Surrogate-model predictions

Q: What does ML-HSE06 give for Ag occupying one Si site paired with one O atom in place of a host C atom at nearest-neighbour distance in 3C-SiC in F-43m (remark: shallow levels aren't counted)?
A: The energy of the +1/0 transition above the valence band top is 0.52 eV.

Q: What does ML-predicted HSE06 give for the 1NN complex of one F atom in place of a host O atom with one Ag atom in place of a host Hf atom in baddeleyite-type HfO2?
A: The fixed-charge binding energy (q = 0) is 0.86 eV.

Q: What does surrogate HSE06 give for a nearest-neighbor pair of a lithium atom at an interstitial site and chlorine replacing an oxygen atom in α-Al2O3?
A: The binding energy (positive if they attract) (between neutral defects) is 2.13 eV.